Estimates for ideal, clean interfaces

Q: What does estimated r2SCAN+rVV10 give for MoP₂(111)/hexagonal Co(10-11)?
A: The ideal work of separation is 3.9 J/m².